AlGeSbSe (P3m1) by ML-r²SCAN and r²SCAN+rVV10 -> static permittivity 10.9
Na2B2Zr3O10 (I4/mmm) by ML-DFT (r2SCAN) -> static permittivity 18.7
Sc2SeS2 (Immm) by ML-r²SCAN and r²SCAN+rVV10 -> static permittivity 17.9
CaAl4O7 (C2/c) by ML-DFT (r2SCAN) -> static permittivity 7.8